Surrogate-model predictions

ML-r²SCAN+rVV10 run on hexagonal Zr (0001)/cubic RbF (100) interface (remark: this method failed a lab check: work of separation) finished: work of separation = 0.69 J m⁻²
ML-r²SCAN+rVV10 run on tetragonal CoPt (100)/hexagonal TiB2 (10-11) interface finished: work of separation = 4.41 J m⁻²
ML-r²SCAN+rVV10 run on orthorhombic PtGe2 (010)/Heusler Co2MnGe (110) interface finished: work of separation = 2.82 J m⁻²
ML-r²SCAN+rVV10 run on TiSi-terminated Mn5Si3-structured Ti5Si3 (10−11)/Y (0001) interface (remark: this method has passed no lab check, and failed one on pairs that react) finished: work of separation = 2.89 J m⁻²